Surrogate-model predictions

Q: What does ML-r2SCAN+rVV10 give for ZrTe2(0001) deposited on CaAl4O7(100) (remark: this method failed a lab check: work of separation)?
A: The work of separation is 0.31 J/m².

Task: estimate the ML-r2SCAN+rVV10 result for Pna21 MgSiN2(100) on Fm-3m NaF(100).
Answer: work of separation 0.91 J/m²

Task: estimate the ML-r2SCAN+rVV10 result for Na(100) deposited on LaSe(100).
Answer: work of separation 0.47 J/m²

Q: What does ML-r2SCAN+rVV10 give for Pm-3m Ba3SnO(100) on Ibam Ti6Ge5(010)?
A: The work of separation is 1.73 J/m².